# Learned estimates of DFT results for possibly hypothetical materials

With ML-r2SCAN, quasi-harmonic to first order, we obtain for Ba2RhN in P4/mmm a mean linear thermal expansion at 300 K by r2SCAN of 12 10⁻⁶/K.
Calculations on BaMg2P2(0001) (P-3m1) covered by MoN(10-10) (P6_3mc) with ML-r2SCAN+rVV10 (remark: this method failed a lab check) yield a work of separation of 1.6 J/m².
With ML-DFT (r2SCAN), we obtain for CuGa2Se4 in P-42m an estimated band gap of 0.0 eV.
Calculations on Tc3Ti on amorphous Al2O3 with ML-DFT (r2SCAN) (remark: a learned potential made the glass; this method failed a lab check) yield an effective work function of 4.1 eV.
With ML-DFT (r2SCAN), we obtain for Ba2Te3As2P2 in P-62m (remark: without LO-TO splitting) a highest zone-center phonon of 441 cm⁻¹.
Calculations on IrBa3LiO6 in C2/c with ML-DFT (r2SCAN) yield a hole mass of 8 m_e.
With ML-r2SCAN with HSE06's shift, we obtain for amorphous Nb68Fe32 oxide (remark: a learned potential made the glass; this method failed a lab check) an estimated Tauc gap of 4.0 eV.
Calculations on HfBiLiS4 in Imma with ML-r2SCANh (remark: without LO-TO splitting) yield a highest zone-center phonon of 359 cm⁻¹.